ML-r²SCAN predicts that amorphous Si$_{0.61}$Zr$_{0.36}$Al$_{0.03}$ (remark: a learned potential made the glass) has an E$_{form}$ of -0.42 eV per atom.